Estimates for ideal, clean interfaces

{"formula": "CrSi₂(101̄0) [P6₂22]/Cu₂O(110) [Pn3̄m] interface", "xc": "ML-predicted r2SCAN+rVV10", "ideal work of separation [J m⁻²]": 3.08}
{"formula": "P63mc MoN(10-11) on Pnma PdGe(011)", "xc": "ML-predicted r2SCAN+rVV10", "ideal work of separation [J m⁻²]": 2.26}
{"formula": "Nb₃Si₂(110) [P4/mbm]/BeTe(110) [F4̄3m] interface", "xc": "ML-predicted r2SCAN+rVV10", "remark": "this method failed a lab check: work of separation", "ideal work of separation [J m⁻²]": 1.97}
{"formula": "Cu(001) in contact with CaWO₄(112)", "xc": "ML-predicted r2SCAN+rVV10", "remark": "this method failed a lab check: a work of adhesion's change between two substrates", "ideal work of separation [J m⁻²]": 0.78}
{"formula": "BaAg₂(011) [Imma]/Tc(101̄0) [P6₃/mmc] interface", "xc": "ML-predicted r2SCAN+rVV10", "ideal work of separation [J m⁻²]": 2.32}
{"formula": "MnIr(112) [P4/mmm]/Na₂PtO₂(001) [Immm] interface", "xc": "ML-predicted r2SCAN+rVV10", "remark": "this method failed a lab check: work of separation", "ideal work of separation [J m⁻²]": 1.29}
{"formula": "Al(100) [Fm3̄m]/BaHBr(001) [P4/nmm] interface", "xc": "ML-predicted r2SCAN+rVV10", "remark": "this method failed a lab check: work of separation", "ideal work of separation [J m⁻²]": 0.26}
{"formula": "V₂AlC(0001) [P6₃/mmc]/PbS(100) [Fm3̄m] interface", "xc": "ML-predicted r2SCAN+rVV10", "remark": "this method failed a lab check: work of separation", "ideal work of separation [J m⁻²]": 3.18}
{"formula": "Hf₃AlN(010) [Cmcm]/TaAs(001) [I4₁md] interface", "xc": "ML-predicted r2SCAN+rVV10", "ideal work of separation [J m⁻²]": 4.72}
{"formula": "Cu(001) on BN(0001) (layered boron nitride structure)", "xc": "ML-predicted r2SCAN+rVV10", "remark": "this method failed its lab check", "ideal work of separation [J m⁻²]": 0.44}
{"formula": "Fm-3m Al(111) on Fm-3m Rh2P(111)", "xc": "ML-predicted r2SCAN+rVV10", "ideal work of separation [J m⁻²]": 3.05}
{"formula": "Mo₃B₂(110) [P4/mbm]/NiGe(101) [Pnma] interface", "xc": "ML-predicted r2SCAN+rVV10", "ideal work of separation [J m⁻²]": 4.04}
{"formula": "HfMo₂(111) [Fd3̄m]/NiS(112̄0) [R3m] interface", "xc": "ML-predicted r2SCAN+rVV10", "ideal work of separation [J m⁻²]": 4.11}
{"formula": "P4/mmm MnIr(110) on P-6m2 NbN(10-12)", "xc": "ML-predicted r2SCAN+rVV10", "ideal work of separation [J m⁻²]": 4.18}
{"formula": "Pm-3m NiAl(110) on I41/amd Sn(101)", "xc": "ML-predicted r2SCAN+rVV10", "ideal work of separation [J m⁻²]": 1.75}
{"formula": "Ti₂GaN(0001) [P6₃/mmc]/MgSiAs₂(100) [I4̄2d] interface", "xc": "ML-predicted r2SCAN+rVV10", "remark": "this method failed a lab check: work of separation", "ideal work of separation [J m⁻²]": 3.48}